At the ML-r²SCAN level, Ti3Pd on amorphous SiO2 (remark: a learned potential made the glass; this method failed a lab check) shows an eWF of 3.9 eV.
According to ML-r²SCAN, crystalline CaN on amorphous Al2O3 (remark: a learned potential made the glass; this method failed a lab check) has an eWF of 3.4 eV.
At the ML-r²SCAN level, Ir₃W/a-HfSiO₄ (remark: a learned potential made the glass; this method failed a lab check) shows an eWF of 4.9 eV.
According to ML-r²SCAN, crystalline Zr3Ta on amorphous ZrO2 with 4.5 O/nm² between them (remark: a learned potential made the glass; this method failed a lab check) has an eWF of 3.6 eV.
At the ML-r²SCAN level, PtHf/a-HfSiO₄ (remark: a learned potential made the glass; this method failed a lab check) shows an eWF of 4.1 eV.
According to ML-r²SCAN, MoW on amorphous Al2O3 (remark: a learned potential made the glass; this method failed a lab check) has an eWF of 4.0 eV.
At the ML-r²SCAN level, crystalline HfTa on amorphous Al2O3 (remark: a learned potential made the glass; this method failed a lab check) shows an eWF of 3.7 eV.
At the ML-r²SCAN level, Ag₃Ni/a-ZrO₂ (remark: a learned potential made the glass; this method failed a lab check) shows an eWF of 4.1 eV.
According to ML-r²SCAN, Ta₃Ir/a-Al₂O₃ (remark: a learned potential made the glass; this method failed a lab check) has an eWF of 3.9 eV.
According to ML-r²SCAN, crystalline Ru₃Al/a-ZrO₂, with 7 interfacial O atoms per nm² (remark: a learned potential made the glass; this method failed a lab check) has an eWF of 4.8 eV.
According to ML-r²SCAN, crystalline Al₃Re/a-Al₂O₃ (remark: a learned potential made the glass; this method failed a lab check) has an eWF of 3.7 eV.
According to ML-r²SCAN, Ba3In on amorphous Al2O3 (remark: a learned potential made the glass; this method failed a lab check) has an eWF of 3.2 eV.
At the ML-r²SCAN level, CdW/a-HfO₂ (remark: a learned potential made the glass; this method failed a lab check) shows an eWF of 3.8 eV.
According to ML-r²SCAN, crystalline Ta₃NbC₄/a-HfO₂, with 2 interfacial O atoms per nm² (remark: a learned potential made the glass; this method failed a lab check) has an eWF of 4.6 eV.
According to ML-r²SCAN, largely disordered SbY/a-HfO₂, with 2 interfacial O atoms per nm² (remark: a learned potential made the glass; this method failed a lab check) has an eWF of 3.7 eV.
According to ML-r²SCAN, CdZr on amorphous HfO2 (remark: a learned potential made the glass; this method failed a lab check) has an eWF of 3.5 eV.
At the ML-r²SCAN level, BeW/a-Al₂O₃ (remark: a learned potential made the glass; this method failed a lab check) shows an eWF of 3.9 eV.
According to ML-r²SCAN, largely disordered Cd₃Os/a-HfO₂, with 4.5 interfacial O atoms per nm² (remark: a learned potential made the glass; this method failed a lab check) has an eWF of 4.8 eV.
According to ML-r²SCAN, Fe₃Mo/a-HfO₂ (remark: a learned potential made the glass; this method failed a lab check) has an eWF of 4.1 eV.
At the ML-r²SCAN level, WV/a-ZrO₂ (remark: a learned potential made the glass; this method failed a lab check) shows an eWF of 4.0 eV.
According to ML-r²SCAN, crystalline TaPbN₂/a-HfO₂, with 2 interfacial O atoms per nm² (remark: a learned potential made the glass; this method failed a lab check) has an eWF of 4.5 eV.
At the ML-r²SCAN level, crystalline Nb₃MoN₄/a-HfO₂, with 7 interfacial O atoms per nm² (remark: a learned potential made the glass; this method failed a lab check) shows an eWF of 5.3 eV.
At the ML-r²SCAN level, CaNi/a-SiO₂ (remark: a learned potential made the glass; this method failed a lab check) shows an eWF of 3.0 eV.
At the ML-r²SCAN level, crystalline TaAlN₂/a-HfSiO₄ (remark: a learned potential made the glass; this method failed a lab check) shows an eWF of 4.3 eV.
According to ML-r²SCAN, OsCr on amorphous SiO2 (remark: a learned potential made the glass; this method failed a lab check) has an eWF of 4.2 eV.
At the ML-r²SCAN level, largely disordered AlIr/a-ZrO₂ (remark: a learned potential made the glass; this method failed a lab check) shows an eWF of 4.1 eV.
According to ML-r²SCAN, NiTa/a-ZrO₂ (remark: a learned potential made the glass; this method failed a lab check) has an eWF of 4.0 eV.
According to ML-r²SCAN, Zr₃Rh/a-Al₂O₃ (remark: a learned potential made the glass; this method failed a lab check) has an eWF of 3.7 eV.
According to ML-r²SCAN, crystalline NbW/a-ZrO₂, with 7 interfacial O atoms per nm² (remark: a learned potential made the glass; this method failed a lab check) has an eWF of 4.1 eV.
According to ML-r²SCAN, Cd₃Ta/a-HfO₂ (remark: a learned potential made the glass; this method failed a lab check) has an eWF of 3.7 eV.
At the ML-r²SCAN level, MoAl on amorphous Al2O3 (remark: a learned potential made the glass; this method failed a lab check) shows an eWF of 3.8 eV.
According to ML-r²SCAN, largely disordered Tl₃Ti/a-SiO₂ (remark: a learned potential made the glass; this method failed a lab check) has an eWF of 3.7 eV.